Estimated by a model fitted to DFT

When P63/mmc Hf(0001) on R-3m PtCoO2(01-12) is calculated with ML-estimated r2SCAN+rVV10, the work per unit area to separate the interface into two free surfaces is 4.68 J m-2.
We ran ML-estimated r2SCAN+rVV10 on a film of orthorhombic CaBr₂(110) on orthorhombic LiC(101) and found that its work per unit area to separate the interface into two free surfaces is 0.23 J m-2.
When a film of monoclinic Ni₃Sn₄(100) on L12 ThRh₃(100) is calculated with ML-estimated r2SCAN+rVV10, the work per unit area to separate the interface into two free surfaces is 3.76 J m-2.
We ran ML-estimated r2SCAN+rVV10 on a film of cubic RuAl(100) on cubic NiAl(110) and found that its work per unit area to separate the interface into two free surfaces is 4.47 J m-2.
When Pm-3m MgAg(100) on R-3m Sr3P2O8(01-12) is calculated with ML-estimated r2SCAN+rVV10 (remark: this method failed a lab check: work of separation), the work per unit area to separate the interface into two free surfaces is 0.83 J m-2.
We ran ML-estimated r2SCAN+rVV10 on a film of AlB2-type YbSi₂(11-21) on chalcopyrite CuBS₂(110) (remark: this method failed a lab check: work of separation) and found that its work per unit area to separate the interface into two free surfaces is 1.33 J m-2.
When a film of B1 NdTe(100) on hexagonal Mg(0001) is calculated with ML-estimated r2SCAN+rVV10, the work per unit area to separate the interface into two free surfaces is 0.83 J m-2.
We ran ML-estimated r2SCAN+rVV10 on a film of rhombohedral KPrS₂(0001) on zircon-type CaCrO₄(100) and found that its work per unit area to separate the interface into two free surfaces is 0.46 J m-2.
We ran ML-estimated r2SCAN+rVV10 on a film of antifluorite Rh₂P(111) on cubic Tl₂PtCl₆(111) (remark: this method failed a lab check: work of separation) and found that its work per unit area to separate the interface into two free surfaces is 0.99 J m-2.
We ran ML-estimated r2SCAN+rVV10 on a film of hexagonal InGaO₃(0001) on cubic Rb₂Te(111) and found that its work per unit area to separate the interface into two free surfaces is 0.51 J m-2.
We ran ML-estimated r2SCAN+rVV10 on a film of cubic TiN(100) on monoclinic XeF₃(11-1) (remark: this method failed a lab check: work of separation) and found that its work per unit area to separate the interface into two free surfaces is 5.21 J m-2.
When a film of hexagonal V₂AlC(10-10) on orthorhombic GeS(100) is calculated with ML-estimated r2SCAN+rVV10 (remark: this method failed a lab check: work of separation), the work per unit area to separate the interface into two free surfaces is 0.96 J m-2.